Surrogate-model predictions

ScTe(10$\bar{1}$0) deposited on YSF(0001) was studied in ML-predicted r²SCAN+rVV10 (remark: this method failed a lab check: work of separation), where its work of separation (WoS) equals 0.85 J/m^2.

Within ML-predicted r²SCAN+rVV10, Rh(111) deposited on CaH$_{2}$(100) (remark: this method failed a lab check: work of separation) is found to have a work of separation (WoS) of 2.48 J/m^2.

Pt(111) on N-ended TaN(11−21) (ε-TaN structure) was studied in ML-predicted r²SCAN+rVV10 (remark: this method has passed no lab check, and failed one on pairs that react), where its interfacial cleavage energy equals 3.3 J/m^2.

Cu$_{3}$Sn(001) deposited on BiInO$_{3}$(100) was studied in ML-predicted r²SCAN+rVV10 (remark: this method failed a lab check: work of separation), where its work of separation (WoS) equals 1.06 J/m^2.

Within ML-predicted r²SCAN+rVV10, TaNi$_{3}$(100) deposited on Pb(100) is found to have a work of separation (WoS) of 2.3 J/m^2.

Within ML-predicted r²SCAN+rVV10, P4/mmm TiAlN2(110) [rock salt (100)] on Fm-3m Pt(100) is found to have a work of separation (WoS) of 3.3 J/m^2.

Within ML-predicted r²SCAN+rVV10, Nb$_{3}$B$_{2}$(111) deposited on ThCl$_{4}$(101) (remark: this method failed a lab check: work of separation) is found to have a work of separation (WoS) of 1.5 J/m^2.

SrAg$_{5}$(10$\bar{1}$0) deposited on Cu$_{3}$Sn(100) was studied in ML-predicted r²SCAN+rVV10, where its work of separation (WoS) equals 1.85 J/m^2.

P213 PdGa(100) on Pnma PdGe(101) was studied in ML-predicted r²SCAN+rVV10, where its work of separation (WoS) equals 2.14 J/m^2.

Within ML-predicted r²SCAN+rVV10, MgAg(100) deposited on SiO$_{2}$(100) [P4$_{1}$2$_{1}$2] (remark: this method failed a lab check: work of separation) is found to have a work of separation (WoS) of 2.39 J/m^2.

Ni(111) deposited on NiGe(001) was studied in ML-predicted r²SCAN+rVV10, where its work of separation (WoS) equals 3.3 J/m^2.

a RuAl(110)/MoB(110) stack was studied in ML-predicted r²SCAN+rVV10 (remark: this method has passed no lab check, and failed one on pairs that react), where its interfacial cleavage energy equals 4.1 J/m^2.

Within ML-predicted r²SCAN+rVV10, α-W(100) deposited on RbF(100) (remark: this method failed a lab check: work of separation) is found to have a work of separation (WoS) of 0.66 J/m^2.

Within ML-predicted r²SCAN+rVV10, F-43m BP(110) on P63mc BeO(10-10) is found to have a work of separation (WoS) of 0.91 J/m^2.

Within ML-predicted r²SCAN+rVV10, TiC(100) deposited on ZnSb(001) (remark: this method failed a lab check: work of separation) is found to have a work of separation (WoS) of 0.99 J/m^2.

TlCl(110) deposited on Rb$_{2}$HgO$_{2}$(110) was studied in ML-predicted r²SCAN+rVV10, where its work of separation (WoS) equals 0.48 J/m^2.

I4/mmm TiAl3(001) on Fd-3m Si(111) was studied in ML-predicted r²SCAN+rVV10 (remark: this method failed a lab check: work of separation), where its work of separation (WoS) equals 2.97 J/m^2.

Within ML-predicted r²SCAN+rVV10, P6/mmm TaB2(10-12) on P4/nmm TaMoN(001) is found to have a work of separation (WoS) of 3.14 J/m^2.

BaNiF$_{6}$(10$\bar{1}$0) deposited on MgTe$_{2}$(100) was studied in ML-predicted r²SCAN+rVV10, where its work of separation (WoS) equals 0.99 J/m^2.

hexagonal MoS$_{2}$(0001) deposited on GaPO$_{4}$(10$\bar{1}$0) was studied in ML-predicted r²SCAN+rVV10, where its work of separation (WoS) equals 0.21 J/m^2.

Within ML-predicted r²SCAN+rVV10, SrHfO$_{3}$(010) deposited on Ba$_{2}$ZrO$_{4}$(001) is found to have a work of separation (WoS) of 2.8 J/m^2.

ZrB$_{2}$(10$\bar{1}$1) deposited on Ag$_{3}$Sn(001) was studied in ML-predicted r²SCAN+rVV10, where its work of separation (WoS) equals 2.05 J/m^2.

Within ML-predicted r²SCAN+rVV10, MgPd(110) deposited on PbCl$_{2}$(101) (remark: this method failed a lab check: work of separation) is found to have a work of separation (WoS) of 0.76 J/m^2.

Within ML-predicted r²SCAN+rVV10, Nb(110) on NbN(001) (rock salt structure) (remark: this method has passed no lab check, and failed one on pairs that react) is found to have an interfacial cleavage energy of 3.09 J/m^2.